Estimates for ideal, clean interfaces

compound	method	remark	result
cubic LaCd(100)/C15 YRh2(100)	surrogate r2SCAN+rVV10	-	interface separation energy 3.46 J/m²
Be(0001)/orthorhombic perovskite-structured NaTaO3(010)	surrogate r2SCAN+rVV10	this method failed a lab check: a work of adhesion's change between two substrates	work of interfacial separation per unit area 0.42 J/m²
hexagonal Ta5N6(0001)/L12 ThRh3(111)	surrogate r2SCAN+rVV10	-	interface separation energy 3.24 J/m²
hexagonal VP(10-10)/tetragonal Y2BiO2(001)	surrogate r2SCAN+rVV10	-	interface separation energy 2.34 J/m²
R-3m MgCN2(01-12) on P21/c HfO2(10-1)	surrogate r2SCAN+rVV10	-	interface separation energy 1.53 J/m²
cubic Yb(111)/cubic Si(100)	surrogate r2SCAN+rVV10	this method failed a lab check: work of separation	interface separation energy 2.95 J/m²
I4/mcm TlInTe2(110) on Pbcn CaB2O4(001)	surrogate r2SCAN+rVV10	-	interface separation energy 0.26 J/m²
cubic GaAs(110)/hexagonal AlN(11-20)	surrogate r2SCAN+rVV10	-	interface separation energy 0.98 J/m²
tetragonal TiAl3(101)/bcc Mo(111)	surrogate r2SCAN+rVV10	-	interface separation energy 4.41 J/m²
Fm-3m Rh(100) on P6/mmm CoSn(20-21)	surrogate r2SCAN+rVV10	-	interface separation energy 3.86 J/m²
hexagonal Mo2GaC(0001)/tetragonal Nd2O2Te(103)	surrogate r2SCAN+rVV10	this method failed a lab check: work of separation	interface separation energy 2.02 J/m²
orthorhombic ZrSi(010)/orthorhombic MgTi2O5(001)	surrogate r2SCAN+rVV10	this method failed a lab check: work of separation	interface separation energy 0.92 J/m²